Machine-learning estimates, not calculations

| Formula | Theory | Remark | Interfacial work of separation [J m-2] |
|---|---|---|---|
| tetragonal WSi2 (101)/hexagonal Hf (0001) interface | ML-predicted r2SCAN+rVV10 | - | 4.48 |
| Sc-terminated ScB2 (0001) with a CoAl (110) overlayer | ML-predicted r2SCAN+rVV10 | this method has passed no lab check, and failed one on pairs that react | 3.68 |
| trigonal Ti3O (0001)/cubic PrH2 (111) interface | ML-predicted r2SCAN+rVV10 | - | 2.32 |
| cubic HoN (100)/monoclinic ZrO2 (11-1) interface | ML-predicted r2SCAN+rVV10 | - | 1.34 |
| cubic CsCl (100)/tetragonal ThCl4 (001) interface | ML-predicted r2SCAN+rVV10 | - | 0.5 |
| cubic Li (100)/rhombohedral NaInS2 (10-14) interface | ML-predicted r2SCAN+rVV10 | this method failed a lab check: work of separation | 1.36 |
| P63/mmc Ta2AlC(0001) on I4/mmm TiAl3(101) | ML-predicted r2SCAN+rVV10 | - | 4.17 |
| tetragonal BaNb4O6 (001)/cubic Pd3Sn (110) interface | ML-predicted r2SCAN+rVV10 | - | 1.63 |
| hexagonal LaZn5 (0001)/rhombohedral Ti5Al2C3 (0001) interface | ML-predicted r2SCAN+rVV10 | - | 4.06 |
| tetragonal Zr5Te4 (100)/cubic GaSb (110) interface | ML-predicted r2SCAN+rVV10 | this method failed a lab check: work of separation | 0.58 |
| I4/mcm W5Si3(101) on R-3c TeO3(01-12) | ML-predicted r2SCAN+rVV10 | this method failed a lab check: work of separation | 5.93 |
| ZnF2 (110) with an AgMg (110) overlayer | ML-predicted r2SCAN+rVV10 | this method failed a lab check: a work of adhesion's change between two substrates | 1.05 |
| hexagonal YCu5 (11-21)/tetragonal NbGa3 (101) interface | ML-predicted r2SCAN+rVV10 | - | 2.94 |
| hexagonal Zr5Si3 (10-10)/orthorhombic Ti3B4 (001) interface | ML-predicted r2SCAN+rVV10 | - | 3.32 |
| Al2SiO5 (101) with a Cu (001) overlayer | ML-predicted r2SCAN+rVV10 | this method failed a lab check: a work of adhesion's change between two substrates | 0.85 |
| tetragonal CuInSe2 (110)/cubic ScF3 (110) interface | ML-predicted r2SCAN+rVV10 | - | 0.84 |
| tetragonal Pa (110)/tetragonal TaBO4 (100) interface | ML-predicted r2SCAN+rVV10 | this method failed a lab check: work of separation | 2.66 |
| tetragonal W5Si3 (100)/cubic OsSi (100) interface | ML-predicted r2SCAN+rVV10 | this method failed a lab check: work of separation | 4.08 |
| Fm-3m Li2Se(110) on F-43m TaRuSb(100) | ML-predicted r2SCAN+rVV10 | - | 0.92 |
| BaO-terminated BaSnO3 (001) with an Ir (001) overlayer | ML-predicted r2SCAN+rVV10 | this method failed a lab check: a work of adhesion's change between two substrates | 1.02 |
| Pbca ZnSb(001) on Pnma CaH2(011) | ML-predicted r2SCAN+rVV10 | - | 1.13 |
| Pm-3m CuAu3(100) on P42/mnm MoO2(001) | ML-predicted r2SCAN+rVV10 | - | 1.58 |
| Pm-3m NdZn(111) on P4/nmm SnO(001) | ML-predicted r2SCAN+rVV10 | this method failed a lab check: work of separation | 1.3 |
| tetragonal IrO2 (110)/cubic PaIr3 (100) interface | ML-predicted r2SCAN+rVV10 | - | 3.85 |